amorphous AlNbLaOx (Al:Nb:La = 67:23:10) was studied in ML-r2SCAN with HSE06's shift (remark: a learned potential made the glass; this method failed a lab check), where its estimated Tauc bandgap Eg equals 4.55 eV. YGa2AlO6 (C2/m) was studied in ML-r2SCAN+rVV10, where its elastic shear modulus equals 75 GPa. Ca3Al2O6 (I4/mmm) was studied in ML-r²SCAN, where its average LTC at 300 K excluding isotope scattering, from r2SCAN Boltzmann transport calculations equals 7.1 W/mK. a (1 0 1)-oriented H5As3Se10 surface (P-1, #2) was studied in ML-r2SCAN+rVV10, where its γ_surf equals 0.18 J/m2. Within ML-r2SCAN with HSE06 band edges, the Se self-interstitial (Se_i) in KCr5Se8 (C2/m, #12) (growth conditions giving the lowest defect formation energy) (remark: further charges may be stable) is found to have an E_form (EF at midgap) of 1.86 eV. the ML MoTe2/Ag(110) interface was studied in ML-r2SCAN+rVV10, where its unrelaxed work of separation W_sep equals 0.80 J/m2. Within ML-r²SCAN, W3Hf on amorphous Al2O3 (remark: a learned potential made the glass; this method failed a lab check) is found to have a gate electrode EWF of 3.82 eV. Within ML-RPBE, the (211) surface of Li3PIn4 (I-42m) is found to have a H adsorption energy (RPBE) of -0.01 eV. Si18S35 (P1, #1) was studied in ML-HSE, where its estimated bandgap equals 3.16 eV. Within ML-r2SCAN+rVV10 with HSE06 band edges, the ML InSe/Fe(110) interface (remark: this method failed a lab check) is found to have an n-SBH of 0.65 eV. RbGaGeO4 (Imma, #74) was studied in ML-r2SCAN+U, where its formation energy from the elements equals -1.97 eV atom⁻¹. Li4CdB2N4 (C2221, #20) was studied in ML-r2SCAN+rVV10, where its formation energy from the elements equals -0.84 eV atom⁻¹.